All values below are estimates from a machine-learned model of what the named method would give, not calculations or measurements. Some random noise has been added.

If you need the relaxed work of separation (cost per unit area of detaching the film, with the impurity on the more favourable face) for the Al(111)/TiSi2(010) (C49 structure) stack with H at 3.2 atoms per nm² between the layers (remark: this method has passed no lab check, and failed one on pairs that react), surrogate r2SCAN+rVV10 gives about 2.3 J/m2.
Surrogate r2SCAN+rVV10 | Cu(001) on YOF(0001) (rhombohedral oxyfluoride structure) with 6.7e14 H atoms per square centimetre between them (remark: this method failed a lab check: a work of adhesion's change between two substrates) | work of separation (relaxed, with the impurity staying on whichever surface gives the lower energy) | 0.5 J/m2
For Rh(111) in contact with monoclinic tungsten trioxide-type WO3(010) across an interface containing F at 1/4 monolayer coverage (remark: not checked against measurements), we find the surrogate r2SCAN work of separation to be about 0.95 J/m².
Estimated work of separation for Cu(111) on YB6(111) (calcium hexaboride structure) with 8.1e14 atoms/cm² of B where the two meet (remark: not checked against measurements) (surrogate r2SCAN): 2.0 J/m2.
Result for Y(0001) on YF3(010) (β-YF3 structure) with C at 0.60 monolayer coverage trapped beneath the film (remark: this method failed a lab check: a work of adhesion's change between two substrates), surrogate r2SCAN+rVV10 level, relaxed work of separation (impurity left on the energetically preferred surface): 0.82 J/m2.
Note that the surrogate r2SCAN+rVV10 relaxed separation work (lower of the values for leaving the impurity on the film or on the substrate) for the Pd(001)/C-ended tungsten carbide-type WC(0001) boundary decorated with 6.8e14 atoms/cm² of F (remark: this method has passed no lab check, and failed one on pairs that react) is about 1.5 J/m².
The relaxed work of separation (impurity left on the energetically preferred surface) for a layer of Mo(110) on a substrate of TaN(001) (rock salt structure) with 10.4 atoms/nm² of Ti sandwiched between them (remark: this method has passed no lab check, and failed one on pairs that react), according to surrogate r2SCAN+rVV10, is about 3.88 J/m².
Based on surrogate r2SCAN, the relaxed work of adhesion for a layer of Ta(110) on a substrate of Ti-ended Ti2AlN(0001) (211 MAX structure) with Cl at 0.30 monolayer coverage sandwiched between them (remark: not checked against measurements) is estimated at 1.9 J/m².
For reference, the surrogate r2SCAN relaxed separation work (lower of the values for leaving the impurity on the film or on the substrate) for Ta(110) on Ti5Si3(10-10) (Mn5Si3 structure) with N at 9.2 atoms per nm² trapped beneath the film (remark: not checked against measurements) is about 3.1 J/m2.
